Formula; Theory; Hole mass [mₑ]
clerite (MnSb₂S₄); ML-r²SCAN+rVV10; 1.81